Crystal; Theory; Remark; Electron barrier height [eV]
film of Mo3Si(100) [Pm-3n] on MgO(100) [Fm-3m], coincidence cell 2; ML-r2SCAN+rVV10 with HSE06 band edges; this method failed a lab check; 2.9
film of Ti2GaN(0001) [P6_3/mmc] on InSe(0001) [P6_3/mmc]; ML-r2SCAN+rVV10 with HSE06 band edges; this method failed a lab check; 0.7
film of Nb2B3(010) [Cmcm] on MoO3(100) [Pnma]; ML-r2SCAN+rVV10 with HSE06 band edges; this method failed a lab check; 0.2
film of Pd5B2(100) [C2/c] on Si(100) [Fd-3m]; ML-r2SCAN+rVV10 with HSE06 band edges; this method failed a lab check; 0.7
film of Rh(111) [Fm-3m] on BaTiF6(11-20) [R-3m]; ML-r2SCAN+rVV10 with HSE06 band edges; this method failed a lab check; 0.8
film of TiTe2(0001) [P-3m1] on HfS2(0001) [P-3m1]; ML-r2SCAN+rVV10 with HSE06 band edges; this method failed a lab check; 0.4
film of AuSn4(110) [Ccce] on ErNiSb(110) [F-43m]; ML-r2SCAN+rVV10 with HSE06 band edges; "this method failed a lab check; 4f levels left out"; 0.2
C2/m CuAl(11-2) on I4/mmm La2O2Te(103), fit 3; ML-r2SCAN+rVV10 with HSE06 band edges; this method failed a lab check; 1.1
film of Ti2InN(0001) [P6_3/mmc] on Te(10-10) [P3_121], coincidence cell 2; ML-r2SCAN+rVV10 with HSE06 band edges; this method failed a lab check; 0.4
film of TiH2(101) [I4/mmm] on HfSiO4(110) [I4_1/amd]; ML-r2SCAN+rVV10 with HSE06 band edges; this method failed a lab check; 2.2
film of Be(0001) [P6_3/mmc] on HfS3(001) [P2_1/m]; ML-r2SCAN+rVV10 with HSE06 band edges; this method failed a lab check; 0.4
film of PrCd(110) [Pm-3m] on BiVO4(11-1) [C2/c]; ML-r2SCAN+rVV10 with HSE06 band edges; "this method failed a lab check; 4f levels left out"; 0.2
film of YRh2(100) [Fd-3m] on SnSe(010) [Cmcm]; ML-r2SCAN+rVV10 with HSE06 band edges; this method failed a lab check; 0.1
film of CoSi2(110) [Fm-3m] on GaBO3(10-14) [R-3c]; ML-r2SCAN+rVV10 with HSE06 band edges; this method failed a lab check; 1.9
film of Zr(0001) [P6_3/mmc] on YCuO2(10-10) [P6_3/mmc]; ML-r2SCAN+rVV10 with HSE06 band edges; this method failed a lab check; 1.5
film of Ti(0001) [P6_3/mmc] on AlInN2(100) [Pmc2_1] [wurtzite (11-20)]; ML-r2SCAN+rVV10 with HSE06 band edges; this method failed a lab check; 0.3
P4/mbm Mo3B2(110) on I222 Ag2BaSnSe4(010); ML-r2SCAN+rVV10 with HSE06 band edges; this method failed a lab check; 0.8
film of ErMg(100) [Pm-3m] on NaCl(100) [Fm-3m]; ML-r2SCAN+rVV10 with HSE06 band edges; "this method failed a lab check; 4f levels left out"; 0.7
film of V3B4(110) [Immm] on Al2TiO5(011) [Cmcm], coincidence cell 2; ML-r2SCAN+rVV10 with HSE06 band edges; this method failed a lab check; 0.8
film of Mo3Si(110) [Pm-3n] on CdSe(110) [F-43m]; ML-r2SCAN+rVV10 with HSE06 band edges; this method failed a lab check; -0.2
film of Ag(100) [Fm-3m] on CsPbBr3(100) [Pm-3m]; ML-r2SCAN+rVV10 with HSE06 band edges; this method failed a lab check; 0.2
film of PtCoO2(0001) [R-3m] on RuP2(101) [Pnnm]; ML-r2SCAN+rVV10 with HSE06 band edges; this method failed a lab check; 0.5
film of MgAu(100) [Pm-3m] on HfO2(101) [P4_2/nmc]; ML-r2SCAN+rVV10 with HSE06 band edges; this method failed a lab check; 1.5
I4/mmm Gd2BiO2(101) on P21/c La2Si2O7(011); ML-r2SCAN+rVV10 with HSE06 band edges; "this method failed a lab check; 4f levels left out"; 3.0
film of ZrPtGe(001) [Pnma] on SrO(100) [Fm-3m]; ML-r2SCAN+rVV10 with HSE06 band edges; this method failed a lab check; 1.3
film of Zr2InN(0001) [P6_3/mmc] on WSe2(0001) [P6_3/mmc]; ML-r2SCAN+rVV10 with HSE06 band edges; this method failed a lab check; 0.5
Pnma SrNbO3(100) on P63/mmc GaS(0001); ML-r2SCAN+rVV10 with HSE06 band edges; this method failed a lab check; 0.2
P42/mnm CrO2(101) on R-3m Ba3P2O8(01-15); ML-r2SCAN+rVV10 with HSE06 band edges; this method failed a lab check; 4.6
film of TiB2(10-12) [P6/mmm] on CdCN2(01-12) [R-3m]; ML-r2SCAN+rVV10 with HSE06 band edges; this method failed a lab check; 1.5
Pm-3m CuAu3(110) on P4/nmm Ba2OTe(001); ML-r2SCAN+rVV10 with HSE06 band edges; this method failed a lab check; 0.7
film of AuZn(100) [Pm-3m] on MgSb2O6(001) [P4_2/mnm], coincidence cell 2; ML-r2SCAN+rVV10 with HSE06 band edges; this method failed a lab check; 0.4
Pm-3m AuZn(110) on P4/nmm LaCuOSe(102); ML-r2SCAN+rVV10 with HSE06 band edges; this method failed a lab check; 1.9